Estimates only: a machine-learned model predicted what each named method would give, and no value below is a calculation or measurement. Some random noise has been added.

Using estimated r2SCAN+rVV10, we find that the relaxed work of separation for the Cu(111)/Al2O3(11-20) (corundum structure) boundary decorated with 2.8e14 S atoms per square centimetre (remark: this method failed a lab check: a work of adhesion's change between two substrates) is 0.7 J/m^2.
Turning to the Bi_Si substitutional defect at the interface of SiGe(001) with an overlayer of HfSi2 (C49) (remark: an idealized interface), the estimated r2SCAN interface segregation energy (lowest-energy interface site minus semiconductor bulk site) amounts to about -1.2 eV.
We report the estimated HSE06 binding energy (positive if they attract) (between neutral defects) for Mn on Si's site next to interstitial Ag in zinc-blende SiGe (F-43m, an ordered alloy) as about 1.9 eV.
As for Sn(100) on TiSi(210) (FeB structure) with 2.7 atoms/nm² of S trapped beneath the film (remark: not checked against measurements), the relaxed adhesion energy (work per area to split the interface, minimized over which surface keeps the impurity) with estimated r2SCAN comes out at about 0.49 J/m^2.
